Estimates from a network trained on simulations for possibly hypothetical materials (not calculations):

Compound; Space group; System; Functional; Remark; Result
melt-quenched amorphous Ta0.8Y0.2O2.3; -; -; ML-r2SCAN; a learned potential made the glass; energy of formation (E_form) -2.98 eV atom⁻¹
Bi(ClO3)(SeO3); C2/c; -; ML-r²SCAN+rVV10; -; formation enthalpy -0.75 eV atom⁻¹
Y6Te2S; C2/m; -; ML-HSE06; -; estimated energy band gap 0.00 eV
ONi4Pd4; I4/mmm; (301) slab; ML-r2SCAN; -; E_vac − E_F 4.85 eV